Surrogate-model predictions

formula & theory & remark & result \\
\hline
Cu₃Au(111)/V-terminated VB₂(0001) stack & surrogate r2SCAN+rVV10 & this method has passed no lab check, and failed one on pairs that react & interfacial cleavage energy 4.08 J m-2 \\
Im-3m Nb(110) on I-42m Cu2ZnGeS4(110) & surrogate r2SCAN+rVV10 & this method failed a lab check: work of separation & work of separation (WoS) 2.03 J m-2 \\
I4/mcm Ni2B(101) on Cmcm Hf3AlN(001) & surrogate r2SCAN+rVV10 & - & work of separation (WoS) 4.22 J m-2 \\
monoclinic Hf₂Te(001)/cubic Cs₂TeBr₆(100) junction & surrogate r2SCAN+rVV10 & this method failed a lab check: work of separation & work of separation (WoS) 0.39 J m-2 \\
zinc-blende AlSb(111)B/orthorhombic SnS(100) junction & surrogate r2SCAN+rVV10 & - & work of separation (WoS) 0.64 J m-2 \\
P63/mmc VP(10-10) on Fd-3m LuIr2(111) & surrogate r2SCAN+rVV10 & - & work of separation (WoS) 3.64 J m-2 \\
R-3m PdCoO2(0001) on P63/mmc Ho(10-11) & surrogate r2SCAN+rVV10 & - & work of separation (WoS) 5.9 J m-2 \\
cubic SrPd₂(111)/rhombohedral AgScO₂(0001) junction & surrogate r2SCAN+rVV10 & this method failed a lab check: work of separation & work of separation (WoS) 3.35 J m-2 \\